Surrogate-model predictions

the cubic Ca3PN(100)/cubic calcium sulfide (100) interface was studied in estimated r2SCAN+rVV10, where its work of separation per unit area equals 0.81 J/m2.
Within estimated r2SCAN+rVV10, the orthorhombic Hf3AlN(001)/hexagonal holmium(0001) interface is found to have a work of separation per unit area of 2.88 J/m2.
Within estimated r2SCAN+rVV10, the cubic yttrium monoselenide (100)/tetragonal magnesium germanium phosphide (110) interface (remark: this method failed a lab check: work of separation) is found to have a work of separation per unit area of 1.39 J/m2.
the cubic iron(110)/cubic PrMg2(110) interface was studied in estimated r2SCAN+rVV10, where its work of separation per unit area equals 2.99 J/m2.
the hexagonal cadmium selenide (11-20)/orthorhombic La3TaO7(110) interface was studied in estimated r2SCAN+rVV10, where its work of separation per unit area equals 0.95 J/m2.
Within estimated r2SCAN+rVV10, the rhombohedral Pt3Te4(0001)/tetragonal TiAlN2(001) [rock salt (100)] interface is found to have a work of separation per unit area of 1.33 J/m2.
Within estimated r2SCAN+rVV10, R-3m B6O(01-12) on C2/c BiO2(100) is found to have a work of separation per unit area of 3.81 J/m2.
nickel germanide (011) with a scandium(0001) overlayer was studied in estimated r2SCAN+rVV10 (remark: this method has passed no lab check, and failed one on pairs that react), where its interface separation energy equals 3.73 J/m2.
Within estimated r2SCAN+rVV10, Pnnm RuAs2(010) on C2/c CaAl4O7(100) is found to have a work of separation per unit area of 0.79 J/m2.
Within estimated r2SCAN+rVV10, the cubic yttrium phosphide (100)/tetragonal krypton difluoride (101) interface (remark: this method failed a lab check: work of separation) is found to have a work of separation per unit area of 4.4 J/m2.
Within estimated r2SCAN+rVV10, the cubic ZrIr3(110)/cubic ZrMo2(110) interface is found to have a work of separation per unit area of 6.54 J/m2.
the orthorhombic LaAsTe(101)/rhombohedral CaGa2As2(11-20) interface was studied in estimated r2SCAN+rVV10, where its work of separation per unit area equals 0.64 J/m2.
the orthorhombic strontium pyroniobate (010)/monoclinic Ba2ZnO3(001) interface was studied in estimated r2SCAN+rVV10, where its work of separation per unit area equals 0.71 J/m2.
the hexagonal YCu5(10-10)/hexagonal samarium(0001) interface was studied in estimated r2SCAN+rVV10, where its work of separation per unit area equals 2.64 J/m2.
Pnma Ir2Si(100) on Fd-3m Bi2Ir2O7(110) was studied in estimated r2SCAN+rVV10, where its work of separation per unit area equals 2.66 J/m2.
I4/mcm Cr5B3(112) on P63mc Ru7B3(0001) was studied in estimated r2SCAN+rVV10, where its work of separation per unit area equals 5.82 J/m2.